Answer: the room-temperature ML-estimated band-gap energy of K0.25Rb0.75SbTe2 is 0.53 eV. Answer: the room-temperature ML-estimated band-gap energy of Cs3SeH is 2.97 eV.